Machine-learning estimates for possibly hypothetical materials:

amorphous B<sub>2</sub>O<sub>3</sub>-Ga<sub>2</sub>O<sub>3</sub>-SiO<sub>2</sub> (18.2 mol% SiO<sub>2</sub> and 14.5 mol% Ga<sub>2</sub>O<sub>3</sub>, balance B<sub>2</sub>O<sub>3</sub>) by ML-r2SCAN (remark: a learned potential made the glass) => static k value 4.29
mcconnellite (CrCuO<sub>2</sub>), (01-12) face, from the bulk band edges by ML-HSE06 => valence band maximum below the vacuum level 5.66 eV